ML-r²SCAN+U shifted to the HSE06 gap predicts that In15Cu7RhO31 (I41/amd) has an efficiency of an ideal solar cell 0.5 μm thick by direct absorption of 7.8 %.
ML-r²SCAN+rVV10 shifted to the HSE06 gap predicts that SnCl4 (P2_1/c) has an efficiency of an ideal solar cell 0.5 μm thick by direct absorption of 0.0 %.
ML-r²SCAN+rVV10 shifted to the HSE06 gap predicts that SrCaHgPAs (Cmc21) has an efficiency of an ideal solar cell 0.5 μm thick by direct absorption of 27.2 %.
ML-r²SCAN+rVV10 shifted to the HSE06 gap gives HfP2Se7 (Fdd2) an efficiency of an ideal solar cell 0.5 μm thick by direct absorption of 15.9 %.